Surrogate-model predictions for real and hypothetical materials.

Calculations on orthorhombic Ca2TaN3 in Cmc2_1, no. 36 with ML-hybrid DFT (HSE06) yield an electronic permittivity of 4.74.
With ML-DFT (r2SCAN), we obtain for hexagonal KF (potassium fluoride) in P6_3/mmc, no. 194 an electronic permittivity by r2SCAN of 1.92.
Calculations on K2TiO2Se in Cmcm with ML-r²SCAN+U and HSE06 yield an electronic permittivity of 3.61.
Calculations on Ba5P2Se2 in P4/mmm with ML-DFT (r2SCAN) yield an electronic permittivity by r2SCAN of 6.41.
Calculations on cubic Cd2Re3NiAs3O21 in P2_13, no. 198 with ML-hybrid DFT (HSE06) yield an electronic permittivity of 3.05.
Calculations on CaC2O4·3H2O in P-1 with ML-hybrid DFT (HSE06) yield an electronic permittivity of 2.27.
With ML-hybrid DFT (HSE06), we obtain for cubic CrPS in P2_13, no. 198 an electronic permittivity of 11.5.
Calculations on orthorhombic BaAgScSe3 in Pnma, no. 62 with ML-hybrid DFT (HSE06) yield an electronic permittivity of 6.96.
Calculations on trigonal KLaNa2B2Se6 in P-3, no. 147 with ML-hybrid DFT (HSE06) yield an electronic permittivity of 4.20.
Calculations on CaCdBe(SO4)F4 in I-4m2 with ML-DFT (r2SCAN) yield an electronic permittivity of 2.42.
With ML-DFT (r2SCAN), we obtain for Ra3Te2O9 in P63/mmc an electronic permittivity of 3.56.
Calculations on Sr2MoS6O23 in P21/c with ML-DFT (r2SCAN) yield an electronic permittivity of 2.69.
With ML-DFT (r2SCAN), we obtain for monoclinic Zn2ReSiAt4Pd in Cm, no. 8 an electronic permittivity of 8.8.
With ML-hybrid DFT (HSE06), we obtain for hexagonal CrF3 (chromium trifluoride) in P6_322, no. 182 an electronic permittivity of 2.54.
With ML-DFT (r2SCAN), we obtain for tetragonal BaCuF4 in I4/mcm, no. 140 an electronic permittivity by r2SCAN of 2.40.
Calculations on tetragonal PdCrSiO6 in P4_2nm, no. 102 with ML-hybrid DFT (HSE06) yield an electronic permittivity of 7.76.
With ML-hybrid DFT (HSE06), we obtain for tetragonal CdNb2O6 (cadmium metaniobate) in P4_2/mnm, no. 136 an electronic permittivity of 5.09.
With ML-hybrid DFT (HSE06), we obtain for monoclinic KSr3Ti5BiO15 in Pm, no. 6 an electronic permittivity of 4.92.
Calculations on CaLaMnWO6 in Pc with ML-hybrid DFT (HSE06) yield an electronic permittivity of 4.79.
Calculations on monoclinic Lu2TaNbO8 in C2/c, no. 15 with ML-DFT (r2SCAN) yield an electronic permittivity by r2SCAN of 4.65.
With ML-hybrid DFT (HSE06), we obtain for orthorhombic La2Mg3V2CdN8 in Pmn2_1, no. 31 an electronic permittivity of 6.03.
Calculations on monoclinic ZnBe4O5 in Cm, no. 8 with ML-hybrid DFT (HSE06) yield an electronic permittivity of 3.10.
With ML-DFT (r2SCAN), we obtain for Ba2ZnSb2Se4F8 in P-1 an electronic permittivity by r2SCAN of 4.35.
Calculations on orthorhombic SrLaGa3O7 in Cmm2, no. 35 with ML-hybrid DFT (HSE06) yield an electronic permittivity of 3.25.
With ML-DFT (r2SCAN), we obtain for CsAsO3 in Cmce an electronic permittivity by r2SCAN of 2.50.
With ML-hybrid DFT (HSE06), we obtain for SrLaTiGaMo3O15 in P1 an electronic permittivity of 3.81.
With ML-HSE06, on the structure from r²SCAN, we obtain for monoclinic Y3Nb6Si15N17O23 in Cc, no. 9 an electronic permittivity in HSE06 of 4.24.
Calculations on triclinic Ba2VO2F5 in P-1, no. 2 with ML-DFT (r2SCAN) yield an electronic permittivity of 2.71.
Calculations on Rb4Na2Se2O in Fm-3m with ML-DFT (r2SCAN) yield an electronic permittivity by r2SCAN of 3.45.
Calculations on trigonal MgBVO5 in P-31m, no. 162 with ML-DFT (r2SCAN) yield an electronic permittivity by r2SCAN of 4.61.
Calculations on Sr2TiO4 in Pbam with ML-DFT (r2SCAN) yield an electronic permittivity of 4.29.
Calculations on monoclinic Ag3InF6 in P2_1/c, no. 14 with ML-DFT (r2SCAN) yield an electronic permittivity by r2SCAN of 2.94.